ML estimates

ML-HSE06 run on ordered Hf₀.₂₅Ti₀.₇₅O₂ [#2], Cu interstitial (remark: further charges may be stable) finished: (+1/0) thermodynamic transition level above the valence band edge = 3.48 eV
ML-HSE06 run on ZnMoO₃F₂ [#63], H interstitial (remark: further charges may be stable) finished: (+1/0) thermodynamic transition level above the valence band edge = 3.58 eV
ML-HSE06 run on In2Ga3Ag5Se5S5 [P21], S vacancy (remark: further charges may be stable) finished: (+1/0) thermodynamic transition level above the valence band edge = 0.57 eV
ML-r2SCAN+rVV10 with HSE06 band edges run on C₁₂H₂₀OS₄ [#2], Se on the H site (remark: further charges may be stable) finished: (+1/0) thermodynamic transition level above the valence band edge = 1.38 eV
ML-HSE06 run on AgScTe₂ [#122], interstitial Sc (remark: further charges may be stable) finished: (+1/0) thermodynamic transition level above the valence band edge = 1.80 eV
ML-r2SCAN with HSE06 band edges run on Ca₇ZnMo₈O₃₂ [#1], O vacancy defect (remark: further charges may be stable) finished: (+1/0) thermodynamic transition level above the valence band edge = 3.86 eV
ML-r2SCAN with HSE06 band edges run on Cu₂InAlS₄ [#82], Pt on the In site (remark: further charges may be stable) finished: (+1/0) thermodynamic transition level above the valence band edge = 0.42 eV
ML-HSE06 run on AcAl3N4 [Pmn21], N vacancy (remark: further charges may be stable) finished: (+1/0) thermodynamic transition level above the valence band edge = 3.16 eV